Estimates from a network trained on simulations for possibly hypothetical materials (not simulated directly)

hexagonal Bi2Ti3O9 in P63/m, Ti_i defect, defect formation energy minimized over growth conditions | ML-r2SCAN with HSE06 band edges (remark: further charges may be stable) | formation energy with Fermi level at valence band top (charge +1) 2.08 eV
monoclinic KPrO2 in P21/c, Fe_K defect, defect formation energy minimized over growth conditions | ML-r2SCAN with HSE06 band edges (remark: further charges may be stable) | formation energy with Fermi level at valence band top (charge +1) -0.99 eV
sulvanite-type copper tantalum telluride, Cu_Ta defect, defect formation energy minimized over growth conditions | ML-r2SCAN+rVV10 with HSE06 band edges (remark: further charges may be stable) | formation energy with Fermi level at valence band top (charge +1) 0.87 eV
orthorhombic HfO2 (hafnium oxide) in Pbca, Sc_Hf defect, defect formation energy minimized over growth conditions | ML-r2SCAN with HSE06 band edges (remark: further charges may be stable) | formation energy with Fermi level at valence band top (charge +1) 1.19 eV
monoclinic SiS2 (silicon disulfide) in P21/c, N_S defect, defect formation energy minimized over growth conditions | ML-r2SCAN+rVV10 with HSE06 band edges (remark: further charges may be stable) | formation energy with Fermi level at valence band top (charge +1) 1.95 eV
orthorhombic Sr4RhTaO8 in Cmmm, Cl_O defect, defect formation energy minimized over growth conditions | ML-r2SCAN with HSE06 band edges (remark: further charges may be stable) | formation energy with Fermi level at valence band top (charge +1) 0.58 eV
orthorhombic CdZn4Te4S in Imm2, V_Te defect, defect formation energy minimized over growth conditions | ML-r2SCAN+rVV10 with HSE06 band edges (remark: further charges may be stable) | formation energy with Fermi level at valence band top (charge +1) 1.67 eV
AgCd2AlTe4 in I-42m, Cr on Al's site, in the growth that favours it most | ML-r2SCAN+rVV10 with HSE06 band edges (remark: further charges may be stable) | formation energy with Fermi level at valence band top (charge +1) 0.84 eV